Within ML-r2SCAN+rVV10, NiGe(001) [Pnma] grown on Sb<sub>2</sub>S<sub>3</sub>(101) [Pnma] (remark: this method failed a lab check) is found to have a work per unit area to separate the interface into two free surfaces of 0.93 J/m^2.
AlSbF<sub>4</sub> (space group P-1, triclinic) was studied in ML-r2SCAN+U, where its K<sub>0</sub> equals 33.8 GPa.
Mg<sub>3</sub>SeO<sub>6</sub> (space group R-3, rhombohedral) was studied in ML-r²SCAN, where its average lattice thermal conductivity κ<sub>L</sub> at 300 K without isotope scattering (Boltzmann transport equation, r2SCAN) equals 11.1 W m⁻¹ K⁻¹.
the interface of LaGa<sub>0.25</sub>Y<sub>0.75</sub>O<sub>3</sub> with BaZr<sub>0.25</sub>Ti<sub>0.75</sub>O<sub>3</sub>, coherently strained to (001)-oriented YLuO<sub>3</sub> was studied in an ML model of a dielectric-dependent hybrid + SOC (remark: this method failed a lab check), where its barrier height for electrons going from LaGa<sub>0.25</sub>Y<sub>0.75</sub>O<sub>3</sub> to BaZr<sub>0.25</sub>Ti<sub>0.75</sub>O<sub>3</sub> equals -3.06 eV.